Ba<sub>4</sub>CaZn<sub>5</sub> in P4/mmm by ML-r2SCAN meta-GGA => interband ε2 (0.75 eV) 36.3
AuCdNb<sub>2</sub> in P4/mmm by ML-r2SCAN meta-GGA => interband ε2 (0.75 eV) 44.4
Zr2Pd9Ag in P4/mmm by ML-r2SCAN meta-GGA => interband ε2 (0.75 eV) 24.3
Co<sub>3</sub>Ga<sub>4</sub>Sr<sub>2</sub>Zn in P-4m2 by ML-r2SCAN meta-GGA => interband ε2 (0.75 eV) 46.5
CoGa<sub>2</sub>Ta in P4/mmm by ML-r2SCAN meta-GGA => interband ε2 (0.75 eV) 44.4
Al<sub>3</sub>Ho<sub>2</sub>Pt<sub>4</sub>Zn in P-4m2 by ML-r2SCAN meta-GGA => interband ε2 (0.75 eV) 56
MgPt<sub>4</sub>Zn<sub>3</sub> in R-3m by ML-r2SCAN meta-GGA => interband ε2 (0.75 eV) 25.2
Co<sub>3</sub>Cu<sub>2</sub>Sr in P6/mmm by ML-r2SCAN meta-GGA => interband ε2 (0.75 eV) 35.1
Tb6In2C in Fm-3m by ML-r2SCAN meta-GGA => interband ε2 (0.75 eV) 23.8
SrZrAl2Zn2Au in F-43m by ML-r2SCAN meta-GGA => interband ε2 (0.75 eV) 26.9
CrW<sub>3</sub> in Fm-3m by ML-r2SCAN meta-GGA => interband ε2 (0.75 eV) 56
Nb<sub>12</sub>Ta<sub>8</sub>Y<sub>3</sub>Zn in P4/mmm by ML-r2SCAN meta-GGA => interband ε2 (0.75 eV) 68
Mg<sub>2</sub>RhRu<sub>2</sub>Sn<sub>2</sub> in I4/mmm by ML-r2SCAN meta-GGA => interband ε2 (0.75 eV) 17.5
Ca<sub>3</sub>Ga<sub>3</sub>SiSrZn<sub>30</sub> in Imm2 by ML-r2SCAN meta-GGA => interband ε2 (0.75 eV) 82
Ga<sub>4</sub>LaPt<sub>6</sub> in P-6m2 by ML-r2SCAN meta-GGA => interband ε2 (0.75 eV) 43.4
Mg8CuAg2 in C2/m by ML-r2SCAN meta-GGA => interband ε2 (0.75 eV) 47.0
RhSbTa<sub>6</sub> in Pm-3 by ML-r2SCAN meta-GGA => interband ε2 (0.75 eV) 46.6
Ag<sub>5</sub>Al<sub>2</sub>In<sub>2</sub> in C2/m by ML-r2SCAN meta-GGA => interband ε2 (0.75 eV) 64
GaPtTm in Pnma by ML-r2SCAN meta-GGA => interband ε2 (0.75 eV) 50.5
AlCa<sub>2</sub>Hf in Pc by ML-r2SCAN meta-GGA => interband ε2 (0.75 eV) 39.8
AuReTi<sub>6</sub> in Fmmm by ML-r2SCAN meta-GGA => interband ε2 (0.75 eV) 54
IrMg<sub>5</sub>Ni<sub>4</sub> in P4/mmm by ML-r2SCAN meta-GGA => interband ε2 (0.75 eV) 48.9
Au<sub>3</sub>Ca<sub>4</sub>P in Pmm2 by ML-r2SCAN meta-GGA => interband ε2 (0.75 eV) 15.8
Ti2Pt4SnSb in Amm2 by ML-r2SCAN meta-GGA => interband ε2 (0.75 eV) 32.1